Estimates for ideal, clean interfaces

When Ca(001) in contact with LaAlO$_3$(10$\bar{1}$0) is calculated with ML-r2SCAN+rVV10 (remark: this method failed a lab check: a work of adhesion's change between two substrates), the W$_{sep}$ is 1.13 J m-2.
When cubic MgSe$_2$(110)/orthorhombic Zn$_2$SnO$_4$(100) [spinel (110)] is calculated with ML-r2SCAN+rVV10, the W$_{sep}$ is 1.43 J m-2.
We ran ML-r2SCAN+rVV10 on trigonal Pr$_2$O$_2$S(0001)/orthorhombic BaSi$_2$O$_5$(100) and found that its W$_{sep}$ is 0.39 J m-2.
When cubic Ca$_3$PN(100)/cubic CsBr(110) is calculated with ML-r2SCAN+rVV10, the W$_{sep}$ is 0.38 J m-2.
When tetragonal ZnIn$_2$Se$_4$(100)/cubic AgBr(100) is calculated with ML-r2SCAN+rVV10, the W$_{sep}$ is 0.35 J m-2.
When cubic Na$_2$Te(111)/cubic ErNiSb(110) is calculated with ML-r2SCAN+rVV10, the W$_{sep}$ is 0.57 J m-2.
We ran ML-r2SCAN+rVV10 on orthorhombic FeAl$_6$(100)/cubic ZrC(100) and found that its W$_{sep}$ is 2.38 J m-2.
We ran ML-r2SCAN+rVV10 on Pm-3m Ba3SnO(100) on I4/mmm NbPd3(001) and found that its W$_{sep}$ is 2.35 J m-2.
We ran ML-r2SCAN+rVV10 on cubic Li(100)/tetragonal ZrH$_2$(101) and found that its W$_{sep}$ is 1.24 J m-2.
When tetragonal Ta$_4$N$_5$(001)/cubic Mo$_3$Si(100) is calculated with ML-r2SCAN+rVV10, the W$_{sep}$ is 3.52 J m-2.
We ran ML-r2SCAN+rVV10 on C2/m Pt3Si(10-1) on Fm-3m CaS(100) (remark: this method failed a lab check: work of separation) and found that its W$_{sep}$ is 1.36 J m-2.
We ran ML-r2SCAN+rVV10 on rhombohedral Ba$_2$PCl(0001)/trigonal MgCl$_2$(0001) and found that its W$_{sep}$ is 0.16 J m-2.